Estimates, from a fitted model

For each compound: ML-estimated band gap [eV]; ML-estimated volume per atom [Å³]; ML-estimated Debye characteristic temperature [kelvin]; ML-estimated hardness H [GPa]; ML-estimated thermal conductivity [W/(cm K)]
CsPSe2: 2.1 34 130 0.84 0.0087
R-3m NaYb0.99Sc0.01S2: 2.7 22 280 2.37 0.0248
Y0.75La0.25BS3: 2.8 19.9 320 3.24 0.0139
Mg3NdP3: 1.2 22 400 4.63 0.0349
CsGaSi2S6: 3.7 25 240 3.13 0.0117
CaPtV2O8: 1.7 13.2 370 6.7 0.0289
Ga2S1.5Se1.5: 2.6 23 270 4.04 0.0193
Ama2 HgBaSiSe4: 2.7 29 170 1.78 0.0052
Ag2S4SiCd: 2.7 22 230 1.94 0.0056
Mn0.6Zn2.4As2O8: 3.7 13.3 360 4.27 0.0300
RbYbZnS3: 2.6 25 220 2.33 0.0162
CsSnP: 1.0 34 190 2.31 0.0135
AlCuLaO4: 2.2 11.3 510 9.5 0.0430
Sr8Bi4O15: 2.2 16.5 320 4.31 0.0158
NdCa3P2O22: 4.8 15.4 340 3.24 0.0182
Ba0.3Sr0.7TiO3: 3.3 12.2 480 7.8 0.0434